README: all listed values are machine-learned estimates of what the stated method would give and should not be cited as calculations or measurements. Some random noise has been added.

Evaluating the dopant segregation energy (best interface site relative to the semiconductor interior, negative if the interface is preferred) for one Ag atom in an interstitial position in the interfacial region of CoAl/Si(100) (remark: an idealized interface) with estimated r2SCAN gives about -2.00 eV.
In the estimated r2SCAN description of the PdSi (MnP type)/SiGe(110) heterointerface hosting a single Sn atom replacing Si (remark: an idealized interface), the interface segregation energy (lowest-energy interface site minus semiconductor bulk site) is about -0.4 eV.
Modelling a single Ti interstitial at the interface that Ge(110) forms with Hf5Si3 (remark: an idealized interface) with estimated r2SCAN, one finds that the bulk-to-interface segregation energy is about -2.72 eV.
Applied to Be on the Ge sublattice where ZrSi meets Ge(110) (remark: an idealized interface), estimated r2SCAN gives the segregation energy as about -0.77 eV.
The interfacial dopant segregation energy that estimated r2SCAN assigns to a single S interstitial at the AuCu/Ge(100) interface (remark: an idealized interface) is -1.18 eV.
Estimated r2SCAN predicts the dopant segregation energy (positive if the dopant prefers the semiconductor interior to every interface site) for an extra S atom between lattice sites at the junction of TiSe and Si(100) (remark: an idealized interface) to be -4.89 eV.
For Hf2Si on Ge(100) with Zn on a host lattice site at the interface (remark: an idealized interface), estimated r2SCAN gives the solute segregation energy (energy with the dopant at its preferred interface site less that with it in the semiconductor) as -1.74 eV.
Using estimated r2SCAN, we find that the interface segregation energy (lowest-energy interface site minus semiconductor bulk site) for the S_Ge substitutional defect at the buried interface of ZrGe (FeB type)-covered Ge(110) (remark: an idealized interface) is -2.8 eV.
The estimated r2SCAN number for the segregation energy (minimum dopant energy over interface sites minus its energy within the semiconductor) of an interface between AuGa and Ge(110) containing a substitutional In atom (remark: an idealized interface) is about -0.3 eV.
For the ScIn3/Si(100) heterointerface hosting an interstitial C atom (remark: an idealized interface), the dopant segregation energy at the estimated r2SCAN level of theory is -2.62 eV.
For an interface between TiPt8 and Si(110) containing S occupying one Si site (remark: an idealized interface), we find the estimated r2SCAN interface segregation energy to be about -1.8 eV.
Next is the Nb interstitial at the plane of contact between Ti5Ge3 (Mn5Si3 type) and Ge(100) (remark: an idealized interface), where estimated r2SCAN puts the interface segregation energy (referenced to the dopant inside the semiconductor, negative if the best interface site attracts it) at -3.33 eV.
Based on estimated r2SCAN, the interface segregation energy (referenced to the dopant inside the semiconductor, negative if the best interface site attracts it) for Ge substituting for Si at an interface site in the Gd5Si3/Si(111) stack (remark: an idealized interface) is estimated at -0.4 eV.
For reference, the estimated r2SCAN bulk-to-interface transfer energy (dopant energy at the best interface site minus that in the semiconductor) for substitutional B at the HfN (rock salt)/Si(100) interface (remark: an idealized interface) is about -0.6 eV.
The solute segregation energy (energy with the dopant at its preferred interface site less that with it in the semiconductor) that estimated r2SCAN assigns to an interstitial Cu atom at the interface of Si(100) with an overlayer of Pt2Ge (remark: an idealized interface) is -1.8 eV.
Applied to one Ag atom in an interstitial position at the buried interface of Ni3B (relaxed from COD 8102955)-covered Si(110) (remark: an idealized interface), estimated r2SCAN gives the segregation energy (energy change on moving the dopant from inside the semiconductor to its most stable interface site) as -3.1 eV.
